Estimates, from a fitted model

Columns: ML-estimated band gap [eV]; ML-estimated highest phonon frequency [cm⁻¹]; ML-estimated formation enthalpy [eV/atom]
AlAgSn3S8 is 1.83, 447, -0.64
Co0.5Fe0.5Ag3C6N6 is 3.68, 2064, 0.35
Cs3Sm(AsS4)2 is 2.35, 473, -1.1
Cd0.98Zr0.02O is 2.61, 333, -1.4
Zn4In5CuSe12 is 1.51, 243, -0.68
Pr0.36Lu0.64VO4 is 3.46, 907, -3.1
Cs2Be3Te4 is 2.95, 504, -0.79
CeRhS3 is 0.82, 353, -1.5
KZnAsS4 is 2.69, 441, -0.73
K0.7Tl0.3NdS2 is 2.83, 260, -2.0
Cs3LiOs2O9 (space group P6_3/mmc) is 1.13, 897, -1.6
Ag3SBr0.3I0.7 is 1.01, 288, -0.20
Nd4Re5Se3O13 is 0.77, 660, -2.3
Na2Sn2Mg3S8 is 2.71, 385, -1.2
TiNO3 is 2.98, 1275, -1.7
Na2ZnSe2(H2O)2 is 3.54, 2554, -1.0
Rb3FeCl5 is 3.16, 264, -1.9
Na2CdSnSe2S2 is 2.29, 345, -0.9
RbGa3S5 is 3.55, 430, -1.1
SrCa2N2 is 2.37, 426, -0.9
ZnRu2Se4 is 0.63, 272, -0.53
CsPbN is 0.99, 535, -0.08
Ga1.29Fe0.71O3 is 2.54, 749, -2.0
SrMg2As2 is 1.69, 271, -1.1
InTe0.95Se0.05 is 0.47, 132, -0.40
EuBr2 (europium(II) bromide) (space group Pnma) is 3.54, 151, -2.4
Sr3Fe4Sb2O5 is 0.35, 540, -1.8
SrGeS3 is 3.04, 441, -1.3
Zr3Eu3Cd3Ge2S14 is 1.83, 365, -1.5
K1.98Cs0.02HgBr2N2O12 (space group Pnnm) is 3.95, 1318, -0.57
Tb0.02Bi0.98VO4 is 2.56, 910, -2.0
GaAg3Se3 is 1.32, 251, -0.34